Machine-learning estimates, not calculations

P6_3/mmc Be(0001) on top of P6/mmm YGa2(0001) was studied in ML-estimated r2SCAN+rVV10, where its ideal work of separation (W_sep) equals 2.8 J m-2. P4_2/mnm MnF2(100) on top of Pnma YScO3(001) was studied in ML-estimated r2SCAN+rVV10, where its ideal work of separation (W_sep) equals 1.8 J m-2.